# A fitted model's guesses (not simulated directly)

a-Hf$_{26.5}$Zn$_{4.8}$P$_{3.1}$O$_{65.6}$ was studied in ML-r2SCAN with HSE06's shift (remark: a learned potential made the glass; this method failed a lab check), where its estimated Tauc gap equals 5.4 eV. Within ML-r2SCAN with HSE06's shift, a-Hf$_{31}$Sr$_{12.1}$O$_{22.8}$N$_{34.2}$ (remark: a learned potential made the glass; this method failed a lab check) is found to have an estimated Tauc gap of 3.1 eV. a-Y$_{22.6}$Ba$_{21.7}$O$_{55.7}$ was studied in ML-r2SCAN with HSE06's shift (remark: a learned potential made the glass; this method failed a lab check), where its estimated Tauc gap equals 4.3 eV. Within ML-r2SCAN with HSE06's shift, amorphous Si55La22Cu23 oxynitride with 53% N (remark: a learned potential made the glass; this method failed a lab check) is found to have an estimated Tauc gap of 3.9 eV. amorphous Hf61Au39 oxide was studied in ML-r2SCAN with HSE06's shift (remark: a learned potential made the glass; this method failed a lab check), where its estimated Tauc gap equals 3.7 eV. amorphous germanium-silicon-antimony-tellurium (18 at.% Ge, 21 at.% Si, 32 at.% Sb and 29 at.% Te) was studied in ML-r2SCAN with HSE06's shift (remark: a learned potential made the glass; this method failed a lab check), where its estimated Tauc gap equals 0.4 eV. Within ML-r2SCAN with HSE06's shift, amorphous Si45Al35Ta20 oxide (remark: a learned potential made the glass; this method failed a lab check) is found to have an estimated Tauc gap of 5.2 eV. Within ML-r2SCAN with HSE06's shift, a-Ge$_{23.5}$Zn$_{9.7}$La$_{4.1}$O$_{62.8}$ (remark: a learned potential made the glass; this method failed a lab check) is found to have an estimated Tauc gap of 4.1 eV. a-Sn$_{17}$Ga$_{6.6}$Mg$_{5.9}$W$_{5.2}$O$_{65.3}$ was studied in ML-r2SCAN with HSE06's shift (remark: a learned potential made the glass; this method failed a lab check), where its estimated Tauc gap equals 3.5 eV. amorphous germanium-tellurium-sulfur (40 at.% Ge, 19 at.% Te and 41 at.% S) was studied in ML-r2SCAN with HSE06's shift (remark: a learned potential made the glass; this method failed a lab check), where its estimated Tauc gap equals 1.0 eV. Within ML-r2SCAN with HSE06's shift, amorphous As49Ge27Te24 (remark: a learned potential made the glass; this method failed a lab check) is found to have an estimated Tauc gap of 0.6 eV. Within ML-r2SCAN with HSE06's shift, a-Si$_{23.2}$B$_{11.8}$Ba$_{5.7}$O$_{37.9}$N$_{21.3}$ (remark: a learned potential made the glass; this method failed a lab check) is found to have an estimated Tauc gap of 5.1 eV.